Output of a DFT surrogate for real and hypothetical materials:

formula, space group, system, theory, remark, formation energy with Fermi level at valence band top (charge -1) [eV]
monoclinic Ge(TeO3)2, P2_1/c, "N substitutional on O (N_O), growth conditions giving the lowest defect formation energy", ML-r²SCAN with HSE06 band edges, further charges may be stable, 6.18